crystal  symmetry  system  theory  remark  result
nickel diantimonide (010) deposited on GST124(0001)  -  -  ML-r²SCAN+rVV10 with HSE06 band edges  this method failed a lab check  electron injection barrier 0.1 eV
SrLa₂O₄ (1 0 1)  Pnma  from the bulk band edges  ML-r2SCAN meta-GGA  -  ionisation energy 4.7 eV
indium phosphide (110) on an osmium diantimonide (010) substrate  -  -  ML-r²SCAN+rVV10 with HSE06 band edges  -  band offset VBM(InP) − VBM(OsSb₂) -0.1 eV
zirconium dodecaboride/InAlP₂(001) Schottky junction  -  -  ML-r2SCAN meta-GGA  -  areal energy density of the interface 1.3 J m-2
SiO₂/HfO₂ (amorphous, oxide dipole layer with Mo/Dy = 50/50)  -  -  ML-r2SCAN meta-GGA  a learned potential made the glass; this method failed a lab check; the HfO2 is largely crystalline  ΔV_T -0.23 V
amorphous GaGeS (atomic ratio Ga:Ge:S = 30:18:52)  -  -  ML-r²SCAN+rVV10  a learned potential made the glass  Young's modulus 47 GPa
Sr₆IrO₈  Fm3̄m  neutral Vac_Ir, iridium chemical potential at its upper limit  ML-r2SCAN meta-GGA  -  E_form 3.1 eV
Sn₂₀H₂₂CoN₈O₆  P1̄  -  ML-r²SCAN+rVV10  -  m_h 4 mₑ
bismuth diselenide  C2/m  -  ML-r²SCAN and r²SCAN+rVV10  -  ε_inf 14
ScAgBi₆TeO₁₀  P1̄  -  ML-r2SCAN meta-GGA  -  m_h 2.7 mₑ
ordered Hf₀.₅Zr₀.₅Mo₄W₄O₂₆  P1̄  -  ML-r2SCAN meta-GGA  -  compression modulus 38 GPa
amorphous SnSe (atomic ratio Sn:Se = 11:89)  -  -  ML-r²SCAN+rVV10  a learned potential made the glass  Young's modulus 13 GPa
CaHo₂PdO₅  P4/mbm  neutral Vac_Ho, holmium chemical potential at its upper limit  ML-r2SCAN meta-GGA  -  E_form 11.4 eV
Zn₇GaAl₄  P3̄m1  -  ML-r2SCAN meta-GGA  -  predicted E_g 0.0 eV
two-layer La₂Te₂O₇F₂ slab  -  -  ML-r²SCAN+rVV10  this method failed a lab check  ideal work of separation 0.49 J m-2
Ti₃N₂Te  P3̄m1  -  ML-r²SCAN+rVV10  -  Drude plasma frequency 3.6 eV